Compound, Symmetry, Method, Result
TaMoAs, P4/nmm, "ML-r²SCAN, quasi-harmonic to first order", mean linear thermal expansion coefficient at 300 K from r2SCAN 7.6 ppm/°C
Sr3ZrGaNF8, P21, "ML-r²SCAN, quasi-harmonic to first order", mean linear thermal expansion coefficient at 300 K from r2SCAN 18.6 ppm/°C
dysprosium orthogallate, "Ia-3, No. 206", ML-DFT (r2SCAN), direction-averaged coefficient of linear thermal expansion (CLTE) at 300 K 7.1 ppm/°C
Ho3GaS6, Cmc21, "ML-r²SCAN+rVV10, quasi-harmonic to first order", mean linear thermal expansion coefficient at 300 K from r2SCAN 9.3 ppm/°C
La2CaMgO2F6, "P4mm, No. 99", "ML-r²SCAN, quasi-harmonic to first order", mean linear thermal expansion coefficient at 300 K from r2SCAN 16.5 ppm/°C
B8As4P3N, "P3m1, No. 156", "ML-r²SCAN, quasi-harmonic to first order", mean linear thermal expansion coefficient at 300 K from r2SCAN 3.8 ppm/°C
Be3Ti4ScSrN9, "Aea2, No. 41", "ML-r²SCAN, quasi-harmonic to first order", mean linear thermal expansion coefficient at 300 K from r2SCAN 6.2 ppm/°C
GeB5C3, "Pc, No. 7", "ML-r²SCAN, quasi-harmonic to first order", mean linear thermal expansion coefficient at 300 K from r2SCAN 3.5 ppm/°C